Estimates, from a fitted model

Each compound, then its ML-estimated formation enthalpy [eV/atom]
U3Ce3O14: -3.62